Machine-learning estimates, not calculations

ML-predicted hybrid DFT (HSE06) predicts that the Cl_{i}–Ni_{Sn} pair in cassiterite (stannic oxide) (remark: shallow levels aren't counted) has an E_c − ε(+2/+1) of 2.61 eV.

ML-estimated hybrid DFT (HSE06) predicts that the O_{N}–Cd_{Si} pair in β-silicon nitride [No. 176] (remark: shallow levels aren't counted) has an E_c − ε(−1/−3) of 0.4 eV.

ML-estimated hybrid DFT (HSE06) predicts that the K_{i}–Te_{Si} pair in zinc-blende silicon carbide (remark: shallow levels aren't counted) has an E_c − ε(+3/+1) of 0.32 eV.

ML-predicted hybrid DFT (HSE06) predicts that the Co_{i}–Hf_{Al} pair in α-aluminum oxide [No. 167] (remark: shallow levels aren't counted) has a donor ionization energy (+1/0) of 1.9 eV.

ML-hybrid DFT (HSE06) predicts that the Na_{i}–Ga_{O} pair in monoclinic zirconium dioxide [No. 14] (remark: shallow levels aren't counted) has an E_c − ε(+4/+2) of 2.62 eV.

ML-predicted hybrid DFT (HSE06) predicts that the N_{i}–Lu_{Zn} pair in sphalerite zinc(II) selenide (remark: shallow levels aren't counted) has an E_c − ε(+2/+1) of 2.38 eV.

surrogate hybrid DFT (HSE06) predicts that the F_{i}–Mg_{Sn} pair in α-stannous oxide (remark: shallow levels aren't counted) has an E_c − ε(0/−1) of 0.5 eV.

surrogate hybrid DFT (HSE06) gives the Cl_{i}–Sn_{Ge} pair in α-quartz germania (remark: shallow levels aren't counted) a donor ionization energy (+1/0) of 2.27 eV.

ML-hybrid DFT (HSE06) predicts that the N_{i}–Fe_{Ga} pair in β-gallium(III) oxide (remark: shallow levels aren't counted) has an E_c − ε(+3/+2) of 4.05 eV.

ML-hybrid DFT (HSE06) gives the S_{O}–Fe_{Hf} pair in monoclinic hafnia (remark: shallow levels aren't counted) an E_c − ε(+3/+2) of 3.99 eV.

ML-hybrid DFT (HSE06) predicts that the Mn_{Al}–C_{N} pair in wurtzite aluminum nitride (remark: shallow levels aren't counted) has an E_c − ε(−1/−2) of 1.78 eV.

surrogate hybrid DFT (HSE06) predicts that the V_{Si}–Na_{Zr} pair in zircon (ZrSiO4) (remark: shallow levels aren't counted) has an E_c − ε(−1/−3) of 4.41 eV.

surrogate hybrid DFT (HSE06) predicts that the V_{O}–Al_{In} pair in InGaZnO4 (IGZO) [No. 10] (ordered alloy) (remark: shallow levels aren't counted) has an E_c − ε(+2/0) of 0.22 eV.

estimated hybrid DFT (HSE06) predicts that the N_{O}–C_{Hf} pair in ordered Hf0.5Zr0.5O2 [No. 7] (ordered alloy) (remark: shallow levels aren't counted) has an E_c − ε(+4/+3) of 4.09 eV.

ML-estimated hybrid DFT (HSE06) predicts that the W_{Ge}–Sb_{Ge} pair in α-germanium (remark: shallow levels aren't counted) has an E_c − ε(+2/+1) of 0.67 eV.

surrogate hybrid DFT (HSE06) predicts that the V_{Ge}–Ge_{Si} pair in zinc-blende Si0.5Ge0.5 [No. 216] (ordered alloy) (remark: shallow levels aren't counted) has an E_c − ε(0/−1) of 0.64 eV.